Neural-network predictions for materials that may not exist (not calculations).

MnNiO3 [No. 148]
functional: ML-r2SCAN+U
total infrared intensity: 3913 km/mol

Ru3O3F8 [No. 15]
functional: ML-r2SCAN shifted to the HSE06 gap
birefringence at 589 nm: 1.80

Y6Ni3Pd2Pt [No. 123]
functional: ML-DFT (r2SCAN)
mean sound speed: 2.47 km/s

Mg16Zn16Te7Se24S [No. 148]
functional: ML-hybrid DFT (HSE06)
predicted least direct gap: 2.66 eV